Note: every value here is a machine-learned estimate of the named method's result; none was calculated or measured. Some random noise has been added.

The estimated HSE06 value of the pair binding energy (energy of the isolated neutral defects minus that of the neutral pair) for one Se atom in place of a host Ge atom and a single Cr atom replacing Ge side by side in SiGe, ordered as zinc blende (the real alloy is random) is 1.6 eV.
For the first-neighbour pair formed by an extra B atom between lattice sites and one Mn atom in place of a host C atom in C (Fd-3m), we find the estimated HSE06 pair binding energy (energy of the isolated neutral defects minus that of the neutral pair) to be 5.3 eV.
For a system consisting of Ge containing interstitial B and a single Al atom replacing Ge as nearest neighbours, the estimated HSE06 defect binding energy (pair and separate parts all uncharged, positive means bound) is 0.9 eV.
Question: For the Cl_i defect and N on the O sublattice side by side in rutile TiO2, what is the defect-pair binding energy (all species neutral, positive for attraction) in estimated HSE06? Answer: 1.9 eV.
At the estimated HSE06 level, the pair binding energy (neutral charge states, negative if unbound) for the Na interstitial and one Cu atom in place of a host Al atom in adjacent positions in the LaAlO3 (R-3c) lattice is about 4.38 eV.
With estimated HSE06, the neutral-pair binding energy (positive when the pair is more stable than its separate neutral parts) for a defect pair in SiGe, ordered as zinc blende (the real alloy is random) with a single B interstitial next to O at a site normally held by Ge is 4.1 eV.
Evaluating the defect-defect binding energy for a pair of adjacent defects in GaP (F-43m) comprising a single O interstitial and substitutional Ta on the Ga site (remark: all defects neutral) with estimated HSE06 gives 2.5 eV.
